At the ML-PBEsol + SOC level, Sc4Mg [#139] shows a phonon-limited resistivity at 300 K of 69 μΩ cm.

According to ML-DFT-PBEsol, BaNiS3 [Pm-3m] has a phonon-limited resistivity at 300 K of 57 μΩ cm.

At the ML-DFT-r2SCAN level, Y7Si3 [#186] shows a phonon-limited resistivity at 300 K of 210 μΩ cm.

At the ML-DFT-r2SCAN level, Fe3Co4Si [#229] shows a phonon-limited resistivity at 300 K of 6.3 μΩ cm.

At the ML-DFT-r2SCAN level, Yb3ErH11 [#107] shows a phonon-limited resistivity at 300 K of 37.9 μΩ cm.

According to ML-DFT-r2SCAN, PdCd [#221] has a phonon-limited resistivity at 300 K of 3.87 μΩ cm.

At the ML-PBEsol + SOC level, Zn3NiPt2In3 [#189] shows a phonon-limited resistivity at 300 K of 14.6 μΩ cm.

At the ML-PBEsol + SOC level, Sc2Rh3Ga [#166] shows a phonon-limited resistivity at 300 K of 31.7 μΩ cm.